Calculated results with some random noise added

[approximate r2SCAN] rhombohedral YOF, interstitial Ar, q = 0: migration enthalpy (within the (0 0 1) plane) = 1.01 eV
[approximate HSE06] hexagonal La2O3 (space group P-3m1), Ge on La's site next to a vacancy of O: charge-conserving binding energy for Ge_La(-1) + v_O(0) → Ge_La–v_O(-1) = 1.43 eV
[approximate HSE06] diamond cubic Si (space group Fd-3m), single Si vacancy and Te on the Si sublattice side by side (remark: at or just beyond a band edge in HSE06): ε(+2/+1) − E_V = -0.13 eV
[approximate HSE06] bulk hexagonal BN, complex of a B atom occupying a N site and Mg in place of one B atom: thermodynamic charge transition level (+1/0) from the valence band = 2.31 eV
[approximate HSE06] wurtzite AlN (space group P63mc), Ca-on-Al substitution next to a single C atom replacing N: reaction energy gain for C_N(-1) + Ca_Al(-1) → C_N–Ca_Al(-2) = -0.94 eV
[approximate HSE06] monoclinic HfO2, C_O substitution next to Ca in place of one Hf atom (remark: the host may rearrange around C_O–Ca_Hf(+4)): position of the +4/+2 level above the VBM = 2.2 eV
[approximate HSE06] wurtzite GaN, complex of fluorine at a nitrogen site and zinc in place of one gallium atom: Fermi-level-dependent binding energy at the conduction band's bottom = 0.55 eV
[approximate HSE06] zircon-type HfSiO4, Ti replacing a Hf atom beside P in place of one Si atom: neutral-state association energy = 3.41 eV
[approximate r2SCAN] SnO (space group P4/nmm), 0 state of the interstitial Zn atom, tetragonal: energy barrier for diffusion (excluding formation) (within the (0 0 1) plane) = 0.11 eV
[approximate r2SCAN] Si3N4, +3 state of Al(i), β-phase: migration barrier (along [0 0 1]) = 0.51 eV
[approximate HSE06] θ-Al2O3, complex of fluorine replacing an oxygen atom and gallium substituting for aluminum: transition level above valence band (+1/-1) = 5.1 eV
[approximate HSE06] monoclinic ZrO2, Sc-on-Zr substitution immediately neighbouring the Nb_Zr substitutional defect: complex binding energy, Nb_Zr(-1) + Sc_Zr(-1) → Nb_Zr–Sc_Zr(-2) = -0.12 eV
[approximate HSE06] alpha-quartz SiO2 (space group P3221), nearest-neighbour configuration of Ga occupying one Si site and S substituting for O: pair binding energy for a Fermi level at mid-gap = 1.02 eV
[approximate HSE06] beta-Ga2O3 (space group C2/m), Si at a site normally held by Ga with the N_O substitutional defect as its nearest neighbour: ε(+2/+1) above the valence band maximum = 0.99 eV
[approximate HSE06] sinoite (Si2N2O), substitutional boron on the silicon sublattice next to nitrogen substituting for oxygen: complex binding energy, B_Si(+1) + N_O(+1) → B_Si–N_O(+2) = 1.49 eV
[approximate HSE06] 4H-SiC, carbon in place of one silicon atom paired with a vacancy on the silicon site (remark: C_Si–v_Si can rearrange into a lower defect): transition level for -1/-2 relative to the VBM = 2.7 eV
[approximate HSE06] bulk 2H-MoS2, missing Mo atom: ε(-1/-2) above the valence band maximum = 1.29 eV
[approximate HSE06] wurtzite ZnO, Ag on the Zn sublattice next to H at an interstitial site: binding energy (attraction positive) for Ag_Zn(-1) + H_i(+1) → Ag_Zn–H_i(0) = 1.54 eV
[approximate HSE06] cuprite (Cu2O), Cl on O's site next to Zn on Cu's site: binding energy in the neutral charge state = 1.61 eV
[approximate HSE06] Hf0.5Zr0.5O2 in hafnia's polar orthorhombic form, with Hf and Zr in alternate (001) planes, N substituting for O beside La in place of one Hf atom: pair binding energy at total charge 0 = 0.32 eV
[approximate r2SCAN] zinc-blende AlAs, +3 state of interstitial In: rate-limiting migration barrier (in all three dimensions) = 1.57 eV
[approximate HSE06] diamond-cubic Ge (space group Fd-3m), F_i-F_i complex: pair binding energy for a Fermi level at mid-gap = 0.31 eV
[approximate HSE06] cubic In2O3, C_O-F_i pair (remark: C_O–F_i(+2) can rearrange into a lower defect; F_i can rearrange into a lower defect): binding energy when E_F lies at the conduction band's bottom = 1.09 eV
[approximate HSE06] zinc-blende CdTe, Ga on Cd's site next to a vacancy of Cd: transition level above valence band (+1/-1) = 0.66 eV
[approximate HSE06] SnO2, Hf in interstitial configuration with charge +4, rutile: activation energy for migration (along [0 0 1]) = 1.21 eV
[approximate HSE06] zinc-blende InP, Sn on the In site beside O replacing a P atom: binding energy when E_F lies at mid-gap = -0.2 eV
[approximate HSE06] wurtzite BeO (space group P63mc), F_O-H_i pair: ε(0/-2) above the valence band maximum = 8.33 eV
[approximate r2SCAN] ZnS (space group F-43m), interstitial Mg [+2], zinc-blende: migration barrier (in all three dimensions) = 1.26 eV
[approximate HSE06] zinc-blende SiGe (space group F-43m), Sb occupying one Si site and one P atom in place of a host Si atom on neighbouring sites, an ordered alloy (remark: at or just beyond a band edge in HSE06): +1/0 charge-state transition energy above the VBM = 1.7 eV
[approximate r2SCAN] LiTaO3 (space group R3c), P migration by the interstitial mechanism, rhombohedral, charge +3: migration barrier (within the (0 0 1) plane) = 3.82 eV
[approximate HSE06] bixbyite Y2O3, N on O's site next to interstitial H (remark: the host may rearrange around N_O–H_i(+5); N_O–H_i(+5) may not be converged): binding energy (Fermi level at the host's own trapped hole's level) = -1.01 eV
[approximate HSE06] InGaZnO4 (space group P2/m), Sn-on-In substitution directly beside a single F atom replacing O, an ordered alloy: fixed-charge binding energy for F_O(+1) + Sn_In(+1) → F_O–Sn_In(+2) = -0.68 eV